# Approximate values from a learned model for real and hypothetical materials

rhombohedral AgAu3Ga2Mg2Sn2 (space group #146)
functional: ML-r²SCAN
plasmonic FOM (−Re ε/Im ε) at 633 nm: 0.46

monoclinic Ga4Si3Y6Zr5 (space group #11)
functional: ML-r²SCAN
plasmonic FOM (−Re ε/Im ε) at 633 nm: 0.03